Estimates for ideal, clean interfaces

At the ML-predicted r²SCAN+rVV10 level, an orthorhombic CaTi$_2$O$_4$(010)/orthorhombic Ca$_2$Ge(100) stack (remark: this method failed a lab check: work of separation) shows a work of separation of 1.53 J/m².
According to ML-predicted r²SCAN+rVV10, a tetragonal Y$_2$BiO$_2$(001)/hexagonal NdGa$_2$(10-12) stack has a work of separation of 2.1 J/m².
At the ML-predicted r²SCAN+rVV10 level, a bcc Ta(110)/hexagonal Zr$_5$Al$_3$C(10-10) stack shows a work of separation of 4.23 J/m².
According to ML-predicted r²SCAN+rVV10, a fcc Al(110)/α-Ti$_3$AlC$_2$(0001) stack has a work of separation of 3.47 J/m².
According to ML-predicted r²SCAN+rVV10, Cs2PtCl6(100) deposited on SiO2(110) [I-42d] has a work of separation of 0.8 J/m².
At the ML-predicted r²SCAN+rVV10 level, a cubic FeNi$_3$(100)/rock-salt HgPo(100) stack shows a work of separation of 2.46 J/m².
According to ML-predicted r²SCAN+rVV10, I4/m Nb4N5(100) on Pmmn Cu3Al(001) has a work of separation of 2.06 J/m².
According to ML-predicted r²SCAN+rVV10, a L12 VIr$_3$(100)/monoclinic TiS$_3$(001) stack (remark: this method failed a lab check: work of separation) has a work of separation of 2.66 J/m².
According to ML-predicted r²SCAN+rVV10, a cubic Mg$_2$Sn(111)/ε-ZnO$_2$H$_2$(010) stack has a work of separation of 1.52 J/m².
According to ML-predicted r²SCAN+rVV10, an orthorhombic IrSi(101)/monoclinic TaAs$_2$(10-1) stack has a work of separation of 2.83 J/m².
According to ML-predicted r²SCAN+rVV10, a cubic Nb$_3$Ge(100)/cubic Nb$_3$Sn(110) stack has a work of separation of 4.78 J/m².
According to ML-predicted r²SCAN+rVV10, a pyrochlore Bi$_2$Ru$_2$O$_7$(111)/hexagonal InN(0001)B stack (remark: this method failed a lab check: work of separation) has a work of separation of 2.44 J/m².
At the ML-predicted r²SCAN+rVV10 level, an ilmenite-type CaSnO$_3$(0001)/α-Cr$_2$O$_3$(01-12) stack shows a work of separation of 1.14 J/m².
According to ML-predicted r²SCAN+rVV10, a monoclinic NbSe$_3$(001)/hexagonal SrAg$_5$(11-21) stack has a work of separation of 1.26 J/m².
At the ML-predicted r²SCAN+rVV10 level, P63/mcm Zr5Si3(10-10) on P-3m1 Cs2PtC2(10-10) (remark: this method failed a lab check: work of separation) shows a work of separation of 0.73 J/m².
According to ML-predicted r²SCAN+rVV10, R-3m TlBiTe2(01-12) on Fm-3m Li3Sb(111) has a work of separation of 0.57 J/m².
At the ML-predicted r²SCAN+rVV10 level, an orthorhombic NiSi(001)/tetragonal SnO$_2$(110) stack (remark: this method failed a lab check: work of separation) shows a work of separation of 2.25 J/m².
According to ML-predicted r²SCAN+rVV10, Sr(111)/B-terminated HfB$_2$(0001) (remark: this method has passed no lab check, and failed one on pairs that react) has a work of separation of 3.23 J/m².
At the ML-predicted r²SCAN+rVV10 level, a Heusler Co$_2$MnSn(100)/cubic InAs(100) stack (remark: this method failed a lab check: work of separation) shows a work of separation of 2.9 J/m².
At the ML-predicted r²SCAN+rVV10 level, a 1T-PdTe$_2$(0001)/rock-salt ThP(100) stack shows a work of separation of 1.22 J/m².
According to ML-predicted r²SCAN+rVV10, P63/mmc Co(10-10) on P6422 TaSi2(10-11) has a work of separation of 4.26 J/m².
According to ML-predicted r²SCAN+rVV10, an orthorhombic PtGe(001)/orthorhombic Sn$_2$S$_3$(001) stack (remark: this method failed a lab check: work of separation) has a work of separation of 0.63 J/m².
At the ML-predicted r²SCAN+rVV10 level, a hexagonal CrSb(0001)/fcc Cu(100) stack shows a work of separation of 2.13 J/m².
At the ML-predicted r²SCAN+rVV10 level, a tetragonal FeNi(001)/hcp Er(10-11) stack shows a work of separation of 3.51 J/m².
According to ML-predicted r²SCAN+rVV10, a fcc Al(100)/fcc Au(110) stack has a work of separation of 2.81 J/m².
According to ML-predicted r²SCAN+rVV10, a body-centered tetragonal In(101)/orthorhombic PtGeSe(010) stack (remark: this method failed a lab check: work of separation) has a work of separation of 1.06 J/m².
According to ML-predicted r²SCAN+rVV10, Fd-3m LuIr2(100) on Fm-3m Cs2TeBr6(100) (remark: this method failed a lab check: work of separation) has a work of separation of 0.6 J/m².
At the ML-predicted r²SCAN+rVV10 level, Rh(111)/Si-terminated CoSi(111) (remark: this method has passed no lab check, and failed one on pairs that react) shows a work of separation of 4.32 J/m².
At the ML-predicted r²SCAN+rVV10 level, a cubic La(111)/orthorhombic Cr$_3$C$_2$(001) stack shows a work of separation of 3.06 J/m².
At the ML-predicted r²SCAN+rVV10 level, a TiSi$_2$(111) [Fddd]/TaN(10-10) [P-6m2] stack shows a work of separation of 1.53 J/m².
According to ML-predicted r²SCAN+rVV10, Ca(001)/Ta$_2$O$_5$(110) (remark: this method failed a lab check: a work of adhesion's change between two substrates) has a work of separation of 1.84 J/m².
At the ML-predicted r²SCAN+rVV10 level, a tetragonal NbP(001)/TiO$_2$(101) [P4$_2$/mnm] stack (remark: this method failed a lab check: work of separation) shows a work of separation of 2.87 J/m².